Estimates, from a fitted model

# ML-estimated band gap [electron volts]; ML-estimated incompressibility [GPa]
Co0.99Cd0.01Br2 is 3.74 17.1
Hf3Mg6H21Pd3O4 is 2.48 60
La3FeO6 is 3.12 124
Ho0.14Tb0.86VO4 is 3.57 129
Lu2Se3 is 2.41 55
Dy1.77Hf2Al0.23O7 is 5.31 183
Al5InAs6 is 2.18 72
GdMn2Ni2ClO7 is 1.65 105
TbAgS2 is 2.24 64
SrHo3CrO7 is 3.10 154
Na3SiSbS5 is 2.64 24.7
Br0.25Cl0.75Na is 7.65 24.2
GdSb0.02N0.98 is 1.26 162
Cs5Ti6AgS27 is 1.49 21.1
Ga1.39Sb0.61Te0.03 is 0.63 53
LuHgAl3TeS6 is 2.56 42.0
Li2ZnGe0.4Si0.6Se4 is 2.42 42.2
Rb2PHO4 is 6.68 32.2
CsP3O8 is 7.58 27.0
Rb10Sc3Cl19 is 5.49 17.1
RbMg(BO2)3 is 6.87 47.4
Ba2.7Sr0.3Au2O6 is 2.29 83
C4HCl2Ag0.98Cu0.02O4 is 2.67 11.4
CaGaAlSe3.4S0.6 (P4/nbm, #125) is 3.15 38.9